Surrogate-model predictions

ML-predicted r²SCAN+rVV10 predicts that Pm-3m MgAg(110) on I-42d CuGaSe2(101) (remark: this method failed a lab check: work of separation) has a work of separation of 1.1 J/m².

ML-predicted r²SCAN+rVV10 predicts that a film of YPd3(100) [Pm-3m] on Fe(110) [Im-3m] has a work of separation of 3.3 J/m².

ML-predicted r²SCAN+rVV10 gives R-3m Ca2AsI(0001) on P42/mnm TiO2(100) a work of separation of 0.2 J/m².

ML-predicted r²SCAN+rVV10 predicts that a film of RbO(011) [Immm] on BiVO4(11-1) [C2/c] has a work of separation of 0.6 J/m².